Estimated by a model fitted to DFT

Pnma ThS2(100) on Fm-3m PbSe(100) | ML-predicted r2SCAN+rVV10 | work per unit area to separate the interface into two free surfaces: 0.3 J m-2
P63/mmc Be(0001) on P-1 Bi4O7(010) | ML-predicted r2SCAN+rVV10 (remark: this method failed a lab check: work of separation) | work per unit area to separate the interface into two free surfaces: 1 J m-2
cubic YB₆ (111) covered by cubic RuAl (111) | ML-predicted r2SCAN+rVV10 | work per unit area to separate the interface into two free surfaces: 3.6 J m-2
cubic CdSe (110) covered by orthorhombic Fe₃Al₂Si₄ (010) | ML-predicted r2SCAN+rVV10 (remark: this method failed a lab check: work of separation) | work per unit area to separate the interface into two free surfaces: 1.4 J m-2
Pnma SnSe(100) on I-42d CuBSe2(110) | ML-predicted r2SCAN+rVV10 | work per unit area to separate the interface into two free surfaces: 0.3 J m-2
cubic LaCd (111) covered by tetragonal Ta₂Si (112) | ML-predicted r2SCAN+rVV10 | work per unit area to separate the interface into two free surfaces: 2.7 J m-2
cubic GaAs (111)A covered by trigonal CaMg₂Sb₂ (0001) | ML-predicted r2SCAN+rVV10 | work per unit area to separate the interface into two free surfaces: 0.9 J m-2
cubic RbBr (100) covered by tetragonal PbF₄ (001) | ML-predicted r2SCAN+rVV10 | work per unit area to separate the interface into two free surfaces: 0.3 J m-2
rhombohedral AgInO₂ (011̄2) covered by tetragonal Hf₂Ge (101) | ML-predicted r2SCAN+rVV10 (remark: this method failed a lab check: work of separation) | work per unit area to separate the interface into two free surfaces: 2.2 J m-2
pyrochlore Bi₂Ru₂O₇ (100) covered by orthorhombic Nb₂B₃ (010) | ML-predicted r2SCAN+rVV10 | work per unit area to separate the interface into two free surfaces: 3.6 J m-2
trigonal CaZn₂As₂ (0001) covered by tetragonal AcOCl (001) | ML-predicted r2SCAN+rVV10 | work per unit area to separate the interface into two free surfaces: 0.3 J m-2
tetragonal MnGa (001) covered by L12 NbIr₃ (110) | ML-predicted r2SCAN+rVV10 | work per unit area to separate the interface into two free surfaces: 5.3 J m-2
Ba (110)/sinoite-type Si₂N₂O (110) | ML-predicted r2SCAN+rVV10 (remark: this method failed its lab check) | reversible work per unit area to separate the interface into two free surfaces: 2.3 J m-2
rock-salt LiF (100) covered by cubic YMg (110) | ML-predicted r2SCAN+rVV10 (remark: this method failed a lab check: work of separation) | work per unit area to separate the interface into two free surfaces: 0.4 J m-2
hexagonal NbB₂ (112̄0) covered by tetragonal Sn (100) | ML-predicted r2SCAN+rVV10 | work per unit area to separate the interface into two free surfaces: 1.9 J m-2
δ-UO₃ (110) covered by tetragonal CdGeAs₂ (110) | ML-predicted r2SCAN+rVV10 | work per unit area to separate the interface into two free surfaces: 1 J m-2
fcc Pd (111) covered by trigonal Ta₂C (101̄0) | ML-predicted r2SCAN+rVV10 | work per unit area to separate the interface into two free surfaces: 5.7 J m-2
hexagonal Ru (0001) covered by hexagonal MoC (101̄0) | ML-predicted r2SCAN+rVV10 | work per unit area to separate the interface into two free surfaces: 5.6 J m-2
cubic VH₂ (111) covered by cubic TmMg (100) | ML-predicted r2SCAN+rVV10 | work per unit area to separate the interface into two free surfaces: 2.4 J m-2
fcc Rh (110) covered by cubic ScSb (100) | ML-predicted r2SCAN+rVV10 | work per unit area to separate the interface into two free surfaces: 3.1 J m-2
RuAl (110)/rutile-type SnO₂ (101) | ML-predicted r2SCAN+rVV10 (remark: this method failed a lab check: a work of adhesion's change between two substrates) | reversible work per unit area to separate the interface into two free surfaces: 2.7 J m-2
C2/m Ni3Sn4(001) on P63/mmc Mg(0001) | ML-predicted r2SCAN+rVV10 | work per unit area to separate the interface into two free surfaces: 1.6 J m-2
hexagonal SrAg₅ (0001) covered by cubic LaPd₃ (111) | ML-predicted r2SCAN+rVV10 | work per unit area to separate the interface into two free surfaces: 2.2 J m-2
cubic SrTiO₃ (100) covered by chalcopyrite CuInTe₂ (001) | ML-predicted r2SCAN+rVV10 | work per unit area to separate the interface into two free surfaces: 0.4 J m-2
trigonal Mg₃Nb₆O₁₁ (011̄2) covered by cubic InP (110) | ML-predicted r2SCAN+rVV10 | work per unit area to separate the interface into two free surfaces: 1.4 J m-2
orthorhombic Ca₃SiO (100) covered by cubic TiW (110) [bcc (110)] | ML-predicted r2SCAN+rVV10 (remark: this method failed a lab check: work of separation) | work per unit area to separate the interface into two free surfaces: 1.5 J m-2
Ni (001)/FeSi-type CoSi (001) | ML-predicted r2SCAN+rVV10 (remark: this method has passed no lab check, and failed one on pairs that react) | reversible work per unit area to separate the interface into two free surfaces: 4.1 J m-2
Fm-3m NbN(100) on F-43m BP(110) | ML-predicted r2SCAN+rVV10 (remark: this method failed a lab check: work of separation) | work per unit area to separate the interface into two free surfaces: 2 J m-2
tetragonal MgF₂ (110) covered by orthorhombic Sr₂PdO₃ (001) | ML-predicted r2SCAN+rVV10 | work per unit area to separate the interface into two free surfaces: 0.6 J m-2
hexagonal CrSb (0001) covered by B2 TiTc (100) | ML-predicted r2SCAN+rVV10 | work per unit area to separate the interface into two free surfaces: 4.4 J m-2
tetragonal BAsO₄ (100) covered by tetragonal Ta₄N₅ (100) | ML-predicted r2SCAN+rVV10 (remark: this method failed a lab check: work of separation) | work per unit area to separate the interface into two free surfaces: 3.3 J m-2
Cmcm Hf3AlN(001) on I4/mcm Ta2B(101) | ML-predicted r2SCAN+rVV10 | work per unit area to separate the interface into two free surfaces: 3.7 J m-2